Estimated by a model fitted to DFT

Task: estimate the ML-r2SCAN+rVV10 result for the bcc W(100)/cubic CdTe(110) interface (remark: this method failed a lab check: work of separation).
Answer: work of separation per unit area 2.16 J/m²